Values estimated by a neural network:

Within ML-r2SCAN+rVV10 with HSE06 band edges, hexagonal PdTe (0001) on a rhombohedral KLaO2 (10-14) substrate (remark: this method failed a lab check) is found to have an electron Schottky barrier of 3.1 eV.
Within ML-hybrid DFT (HSE06), O24 Sr1 Ti4 V6 in R-3, no. 148 is found to have an electronic dielectric constant of 4.2.
Within an ML model of a learned potential, melt-quenched amorphous 96.4SiO2–3.6Sc2O3 (mol%) is found to have a ρ_mass of 2.2 g/cm3.
Within ML-r2SCAN+rVV10, Br8 Cd3 K2 in C2/m, no. 12 is found to have a CBM effective mass of 0.4 m_0.
Within ML-r2SCAN+U+rVV10, Al2 O6 Te1 in P3c1, no. 158 is found to have a predicted band gap Eg of 3.2 eV.
Within ML-DFT (r2SCAN), the a-SiO2/a-HfO2 interface with Tb–Mg oxide interlayer (cation ratio 75:25) (remark: a learned potential made the glass; this method failed a lab check; the HfO2 is largely crystalline) is found to have a Vth shift of -0.41 V.
MnIr4Ge5 in P4/mmm was studied in ML-DFT (r2SCAN), where its bulk modulus B equals 176 GPa.
ScLa4Fe in F-43m was studied in ML-DFT (r2SCAN), where its shear modulus equals 14 GPa.
Within ML-DFT (r2SCAN), B4 Ca3 Rh9 Sn6 in P-3m1, no. 164 is found to have a formation energy per atom of -0.6 eV/atom.
amorphous Ti58Bi34La8 oxide was studied in ML-r2SCAN+rVV10 (remark: a learned potential made the glass), where its Young modulus equals 86 GPa.
amorphous As14Sb86 was studied in ML-r2SCAN with HSE06's shift (remark: a learned potential made the glass; this method failed a lab check), where its predicted Tauc optical gap equals 0.4 eV.
The (011) surface of FeGe4 in Ccce was studied in ML-DFT (r2SCAN), where its WF equals 4.5 eV.
O3 Sr2 Y1 in Immm, no. 71 was studied in ML-DFT (r2SCAN), where its bulk modulus B equals 112 GPa.
Within ML-DFT (r2SCAN), the (211) surface of CsAu3Ge2 in Pmmn is found to have a WF of 3.6 eV.
The (10-1) surface of Ge3MoN3 in C2/c was studied in ML-DFT (r2SCAN), where its WF equals 4.5 eV.
Within ML-DFT (r2SCAN), the (130) surface of Hf5N4 in I4/m is found to have a WF of 2.7 eV.